# Properties predicted by machine learning for real and hypothetical materials (not calculations)

We ran ML-DFT (r2SCAN) on CaPtCl6 (P-31c) and found that its electron effective mass in the ab plane is 6.9 mₑ.
When Ba2CeTiS6 (R-3m) is calculated with ML-DFT (r2SCAN), the electron effective mass in the ab plane is 8.6 mₑ.
When Ba₄TeS₃ (I4/mmm, no. 139) is calculated with ML-r2SCAN+rVV10, the electron effective mass in the ab plane is 0.41 mₑ.
We ran ML-r2SCAN+U on WCr₂Ba₃O₉ (P6₃/mmc, no. 194) and found that its electron effective mass in the ab plane is 2.68 mₑ.
When Ca4Zn3O9 (P321) is calculated with ML-r2SCAN+U, the electron effective mass in the ab plane is 2.46 mₑ.
When MgCd4S5 (P3m1) is calculated with ML-DFT (r2SCAN), the electron effective mass in the ab plane is 0.203 mₑ.
We ran ML-DFT (r2SCAN) on Ag2LiAsS4 (I-4) and found that its electron effective mass in the ab plane is 0.36 mₑ.
We ran ML-DFT (r2SCAN) on SnBaGe₃O₉ (P-6c2, no. 188) and found that its electron effective mass in the ab plane is 0.44 mₑ.
We ran ML-DFT (r2SCAN) on Na₃FeN₆O₁₂ (R-3m, no. 166) and found that its electron effective mass in the ab plane is 9.8 mₑ.
When TlMoCl6 (R-3m) is calculated with ML-r2SCAN+U+rVV10, the electron effective mass in the ab plane is 2.70 mₑ.
When Y₂EuSe₂S₂ (I-42d, no. 122) is calculated with ML-DFT (r2SCAN), the electron effective mass in the ab plane is 0.54 mₑ.
When PdZrO₄ (I4₁/a, no. 88) is calculated with ML-r2SCAN+U, the electron effective mass in the ab plane is 1.20 mₑ.
When HfHgBr₆ (P-31c, no. 163) is calculated with ML-r2SCAN+rVV10, the electron effective mass in the ab plane is 0.93 mₑ.
When Ca2I3Cl (P-3m1) is calculated with ML-r2SCAN+rVV10, the electron effective mass in the ab plane is 0.65 mₑ.
When InNaO₂ (R-3m, no. 166) is calculated with ML-r2SCAN+U, the electron effective mass in the ab plane is 0.29 mₑ.
We ran ML-DFT (r2SCAN) on CsCd(NO2)3 (R3) and found that its electron effective mass in the ab plane is 10.7 mₑ.
We ran ML-r2SCAN+U+rVV10 on BiMnTlI₆ (P312, no. 149) and found that its electron effective mass in the ab plane is 0.80 mₑ.
When Ga₂NiO₄ (R3m, no. 160) is calculated with ML-DFT (r2SCAN), the electron effective mass in the ab plane is 0.284 mₑ.
We ran ML-DFT (r2SCAN) on Y3Al5HfO14 (P321) and found that its electron effective mass in the ab plane is 1.04 mₑ.
We ran ML-DFT (r2SCAN) on HfCu₂Bi₂O₄Se₂ (I4/mmm, no. 139) and found that its electron effective mass in the ab plane is 0.194 mₑ.
When Zn₃MgSe₄ (I-42m, no. 121) is calculated with ML-DFT (r2SCAN), the electron effective mass in the ab plane is 0.153 mₑ.
When Mg₆N₃HI₂ (P-3m1, no. 164) is calculated with ML-DFT (r2SCAN), the electron effective mass in the ab plane is 0.37 mₑ.
When MoAgCsBr₆ (P312, no. 149) is calculated with ML-r2SCAN+U+rVV10, the electron effective mass in the ab plane is 3.8 mₑ.
We ran ML-r2SCAN+rVV10 on Rb2HgTe2 (I4/mmm) and found that its electron effective mass in the ab plane is 0.85 mₑ.